a-Te38Ge31Sb16P15 / ML-r2SCAN (remark: a learned potential made the glass) / static dielectric constant: 35.5
C14H16F2O2 (P-1) / ML-r²SCAN+rVV10 / predicted bandgap energy: 3.58 eV
Tl2TeO6 (P321) / ML-r2SCAN / ε_∞: 5.86
AuCuAl2Te2S2 (C2) / ML-r²SCAN+rVV10 / direction-averaged phonon thermal conductivity of the isotopically pure crystal at 300 K from the Boltzmann transport equation with r2SCAN: 0.72 W m⁻¹ K⁻¹